These calculated values have been blurred a little, so none is exact.

Checked the approximate HSE06 + spin-orbit coupling hole barrier from the first layer into the second for the Mg₀.₆₂₅Hg₀.₃₇₅Te/CdTe heterojunction on CdTe(001) and got about -0.2 eV.
Here the transition level above valence band (+1/0) for Be on B's site next to Si on B's site in h-BN (P63/mmc) is given by approximate HSE06 as about 0.0 eV.
Note that the approximate r²SCAN energy relative to the main interface site (as an interstitial, in the interface) for Li as an interstitial at the interface of Si0.75Ge0.25 on Si(001) (1.69×10¹⁴ per cm²) (remark: the alloy is an ordered stand-in) is about 0.01 eV.
With the approximate r²SCAN functional, the migration barrier (in all three dimensions) for Crᵢ diffusion in zincblende BAs (F-43m, singly positive, unpaired electrons: 5) works out to 2.01 eV.
